Properties predicted by machine learning for real and hypothetical materials

| compound | space group | system | functional | remark | result |
|---|---|---|---|---|---|
| (111)-oriented Ba2Zn5Sb surface | Amm2 | - | ML-r²SCAN | - | surface energy per unit area 0.60 J/m2 |
| Sr2NiCaS4 | P2/m | - | ML-r²SCAN+rVV10 | - | estimated E_gap 1.05 eV |
| Mg7Al7PdPt | Fm-3m | - | ML-PBEsol | - | intrinsic resistivity at 300 K 22.4 μΩ·cm |
| amorphous La2O3-doped GeO2 (3.6 mol% La2O3) | - | - | an ML model of a learned potential | - | density 3.43 g/cc |
| C12H8Cl5NO | P-1 | - | ML-r²SCAN+rVV10 | - | E_f -0.15 eV atom⁻¹ |
| LiNiAsO4 | P4_122 | - | ML-r²SCAN+U | - | estimated E_gap 3.47 eV |
| Zn2Sn2As3P | C2 | lithium substituting for zinc | ML-r²SCAN+rVV10 with HSE06 band edges | further charges may be stable | (+/0) thermodynamic transition level above the valence band edge 0.01 eV |
| Nb2Ir3In | Pm-3m | - | ML-r²SCAN | - | B_0 250 GPa |
| SrWO4 | Ia-3d | - | ML-r²SCAN+U | without LO-TO splitting | ω_max(Γ) 963 cm^-1 |
| Zr5InSb3 | P6_3/mcm | - | ML-r²SCAN | - | intraband plasma frequency 2.36 eV |
| scheelite-type NaCeMo2O8 | I-4 | - | ML-HSE06 | - | estimated E_gap 2.79 eV |
| ZrMn2Sn12Se2O14F12 | C2 | - | ML-r²SCAN+rVV10 | - | average electron effective mass 3.0 mₑ |